Estimated by a model fitted to DFT

When mullite-type Bi2Al4O9(100) with a cubic BaZrO3(110) overlayer is calculated with ML-predicted r2SCAN+rVV10, the work of separation (WoS) is 1.22 J/m^2.
We ran ML-predicted r2SCAN+rVV10 on rhombohedral MgB9N(01-15) with a tetragonal Zr2Si(101) overlayer (remark: this method failed a lab check: work of separation) and found that its work of separation (WoS) is 4.03 J/m^2.
We ran ML-predicted r2SCAN+rVV10 on Rh(001) on Li3PO4(010) (lithiophosphate structure) (remark: this method failed a lab check: a work of adhesion's change between two substrates) and found that its interfacial cleavage energy is 0.82 J/m^2.
We ran ML-predicted r2SCAN+rVV10 on Fm-3m HfN(100) on I4/mmm Rb2HgO2(001) (remark: this method failed a lab check: work of separation) and found that its work of separation (WoS) is 0.97 J/m^2.
We ran ML-predicted r2SCAN+rVV10 on P63/mmc Ti2GaN(0001) on P63/mmc Be(10-10) and found that its work of separation (WoS) is 4.63 J/m^2.
We ran ML-predicted r2SCAN+rVV10 on trigonal MgBr2(0001) with a hexagonal Ta4AlC3(0001) overlayer (remark: this method failed a lab check: work of separation) and found that its work of separation (WoS) is 0.17 J/m^2.
When cubic Na2S(110) with an orthorhombic AlGaN2(010) [wurtzite (10-10)] overlayer is calculated with ML-predicted r2SCAN+rVV10, the work of separation (WoS) is 0.88 J/m^2.
We ran ML-predicted r2SCAN+rVV10 on P63/m Nb3S4(10-10) on Cmcm NbB(010) and found that its work of separation (WoS) is 3.02 J/m^2.
When cubic Rb2S(110) with a cubic SrTiO3(110) overlayer is calculated with ML-predicted r2SCAN+rVV10, the work of separation (WoS) is 0.78 J/m^2.
When rhombohedral Bi2Se3(0001) with a cubic YIr2(100) overlayer is calculated with ML-predicted r2SCAN+rVV10 (remark: this method failed a lab check: work of separation), the work of separation (WoS) is 1.74 J/m^2.
When tetragonal CuAl2(110) with a L12 ScRh3(111) overlayer is calculated with ML-predicted r2SCAN+rVV10, the work of separation (WoS) is 4.42 J/m^2.
We ran ML-predicted r2SCAN+rVV10 on P63/mmc LiO(10-12) on Pnma Ca2Sn(100) and found that its work of separation (WoS) is 2.67 J/m^2.
When β-W(100) with a cubic HfB12(110) overlayer is calculated with ML-predicted r2SCAN+rVV10, the work of separation (WoS) is 5.49 J/m^2.
We ran ML-predicted r2SCAN+rVV10 on orthorhombic Mo2C(101) with a cubic V3Sn(111) overlayer and found that its work of separation (WoS) is 5.3 J/m^2.
We ran ML-predicted r2SCAN+rVV10 on P63/mmc Ti(0001) on Fd-3m Ti2C(111) and found that its work of separation (WoS) is 4.9 J/m^2.
We ran ML-predicted r2SCAN+rVV10 on P6/mmm YCu5(10-10) on P4/mbm Mo3B2(100) and found that its work of separation (WoS) is 3.44 J/m^2.